a-Si7N3 (2.327 g/cm3) | ML-r²SCAN+rVV10 (remark: a learned potential made the glass) | energy of formation ΔE_f -0.34 eV/atom